{"compound": "Y4MnS3", "space_group": "Cmmm", "method": "ML-r2SCAN", "width of hyperbolic range [eV]": 0.00}
{"compound": "Ga2P3O10", "space_group": "P-1", "method": "ML-r2SCAN+U shifted to the HSE06 gap", "birefringence at 589 nm": 0.14}
{"compound": "Bi6SbAs3Te2", "space_group": "C2/m", "method": "ML-r2SCAN+rVV10", "Young's modulus [GPa]": 58}
{"compound": "orthorhombic Nd2S3", "method": "ML-r2SCAN", "Debye temperature of the mean phonon frequency [K]": 345}